Neural-network predictions for materials that may not exist (not calculations).

When Al$_{25.3}$Ca$_{16}$Si$_{3.1}$O$_{46.1}$N$_{9.4}$ glass is calculated with ML-DFT (r2SCAN) (remark: a learned potential made the glass), the static dielectric constant is 10.4. When amorphous Mo56In31Sn13 oxide is calculated with ML-DFT (r2SCAN) (remark: a learned potential made the glass), the static dielectric constant is 13.3. We ran ML-DFT (r2SCAN) on Ga$_{25.1}$Hf$_{12.4}$O$_{62.5}$ glass (remark: a learned potential made the glass) and found that its static dielectric constant is 13.7. We ran ML-DFT (r2SCAN) on Si$_{26.5}$Ba$_{7.2}$Na$_{4.2}$O$_{62.2}$ glass (remark: a learned potential made the glass) and found that its static dielectric constant is 6.77. When amorphous Zn64Hf36 oxide is calculated with ML-DFT (r2SCAN) (remark: a learned potential made the glass), the static dielectric constant is 16.0. When amorphous In35Hf32Mg29Zn4 oxide is calculated with ML-DFT (r2SCAN) (remark: a learned potential made the glass), the static dielectric constant is 15.9. When amorphous Zr71H29 at 1.919 g/cm³ is calculated with ML-DFT (r2SCAN) (remark: a learned potential made the glass), the static dielectric constant is 16.2. When Si$_{26.1}$B$_{10.7}$O$_{53.1}$N$_{10.1}$ glass is calculated with ML-DFT (r2SCAN) (remark: a learned potential made the glass), the static dielectric constant is 4.13. We ran ML-DFT (r2SCAN) on Sn$_{27.4}$Mg$_{14.7}$O$_{34.7}$N$_{23.2}$ glass (remark: a learned potential made the glass) and found that its static dielectric constant is 16.4. We ran ML-DFT (r2SCAN) on amorphous Al64Y26Si10 oxide (remark: a learned potential made the glass) and found that its static dielectric constant is 10.5. We ran ML-DFT (r2SCAN) on amorphous Sb11As11Fe5Se73 (remark: a learned potential made the glass) and found that its static dielectric constant is 14.1. We ran ML-DFT (r2SCAN) on B$_{33.7}$La$_{8.4}$O$_{47.5}$N$_{10.4}$ glass (remark: a learned potential made the glass) and found that its static dielectric constant is 8.8. When Si$_{34.8}$Sc$_{6.1}$O$_{19.5}$N$_{39.6}$ glass is calculated with ML-DFT (r2SCAN) (remark: a learned potential made the glass), the static dielectric constant is 9.1. We ran ML-DFT (r2SCAN) on Ta$_{25.7}$Mg$_{2.4}$Sc$_{2.1}$O$_{69.8}$ glass (remark: a learned potential made the glass) and found that its static dielectric constant is 18.4. When Si$_{21.3}$Zr$_{12}$O$_{66.7}$ glass is calculated with ML-DFT (r2SCAN) (remark: a learned potential made the glass), the static dielectric constant is 7.8. When Sn$_{20}$Ga$_{9.4}$Mg$_{8.3}$O$_{62.3}$ glass is calculated with ML-DFT (r2SCAN) (remark: a learned potential made the glass), the static dielectric constant is 13.3.